| compound | method | remark | ΔE_c (second layer relative to the first layer) [eV] |
|---|---|---|---|
| β-Ga2O3/β-In0.5Ga1.5O3 on β-Ga2O3(001) | an ML model of a dielectric-dependent hybrid with spin–orbit coupling | this method failed a lab check | -0.34 |
| LaLuO₃–KTaO₃ heterointerface on Sr₀.₅Pb₀.₅Zr₀.₂₅Ti₀.₇₅O₃(001) | an ML model of a dielectric-dependent hybrid with spin–orbit coupling | this method failed a lab check | -3.31 |